According to an ML model of a learned potential, amorphous Si69Sc31 oxide has a density of 2.6 g/cm³.